Estimates, from a fitted model

Typical ML-estimated thermal conductivity k of Li2SnHgSe4 (#121): 1.7 W/m·K
Typical ML-estimated Debye characteristic temperature of PtSeS: 226 K
Typical ML-estimated Young's modulus of Ni3N2: 238 GPa
Typical ML-estimated volume per atom of Ba3AlTe4Cl: 35.8 Å³